Approximate values: calculated results with some random noise added.

Q: What is the approximate r2SCAN (VASP, relaxed, force limit: 0.01) electron Schottky barrier shift Δφ_Bn for the P-for-Si substitution in layer 1 of wide a-Ti0.50Si0.50/Si interface sample 4 (site 6, NN: 4 Ti + 3 Si)? A: about -0.1 eV.
The metastable charge-state transition level (0/−) referenced to the VBM for As on Si's site next to Ge on Si's site in alpha-quartz SiO2 (P3221), according to approximate HSE06, is about 4.69 eV.
If approximate r2SCAN is used for interstitial Cr (Cr_i) diffusion in GeO2 (P42/mnm, rutile, charge state +3, unpaired electrons: 3), the resulting migration barrier along [1 0 0] is about 1.36 eV.
System: B substituting for Ge or Si at the Si/Si0.75Ge0.25(001) interface (0.83×10¹⁴ atoms/cm²) (remark: the alloy is an ordered stand-in); functional: approximate r2SCAN; dopant segregation energy (interface minus Si bulk): about 0.0 eV.
For a system consisting of a defect pair of La replacing Zr and La replacing Zr in ordered Hf0.5Zr0.5O2 (Pc, atomically ordered alloy) (remark: La_Zr–La_Zr(0) has rearranged away from the named sites; the host may rearrange around La_Zr–La_Zr(0)), the approximate HSE06 association energy for neutral defects (positive if bound) is about 0.86 eV.
